# Machine-learning estimates for real and hypothetical materials (not simulated directly)

C20H30MnN16O4S2 (P-1) by ML-DFT-HSE06 => estimated band gap 3.65 eV
interface of K0.5Na0.5Nb0.75Sb0.25O3 with LaAlO3, (001) orientation, at the in-plane lattice constant of La0.5Bi0.5Ga0.75Sc0.25O3 by an ML model of a dielectric-dependent hybrid+SOC (remark: this method failed a lab check) => electron barrier from the first layer into the second 2.24 eV
In(101) on PtCoO2(01−12) (delafossite structure) by ML-r2SCAN+rVV10 (remark: this method failed a lab check) => work of separation 1.77 J/m²
Cu3Al2(SeO3)6 (P21/c) by ML-DFT-r2SCAN => static permittivity 7.8
amorphous InGeAsTe (atomic ratio In:Ge:As:Te = 12:4:46:38) by ML-r2SCAN+rVV10 (remark: a learned potential made the glass) => formation energy -0.01 eV/atom
Y3Ga5O12 (Ia-3d), Ga vacancy, in the growth that favours it most by ML-r2SCAN with HSE06 band edges (remark: further charges may be stable) => formation energy with Fermi level in mid gap 3.80 eV
V on AlSb(110) by ML-DFT-r2SCAN => interface energy 0.79 J/m²
Ge (111) covered by NbPt2 by ML-DFT-r2SCAN => interface energy 0.65 J/m²
RuNbTa2(101) surface (P4/mmm) by ML-DFT-PBEsol => surface energy 3.08 J/m2
U2ScRb3Te6 (C2/m) by ML-r2SCAN+rVV10 => hole mass 4.5 m_e
Ru2CsAs2(110) surface (I4/mmm) by ML-DFT-r2SCAN => surface energy 0.78 J/m2
TaInO4 (P2/c), Cr at the In position (Cr_In) by ML-DFT-HSE06 (remark: further charges may be stable) => transition level above valence band (+1/0) 1.47 eV